| compound | symmetry | case | method | result |
|---|---|---|---|---|
| MgCN2 | Pnma | (011) surface | ML-DFT-r2SCAN | γ_surf 0.64 J m-2 |
| HfAl4Ni2Pd3 | P6/mmm, No. 191 | - | ML-DFT-r2SCAN | shear modulus 64 GPa |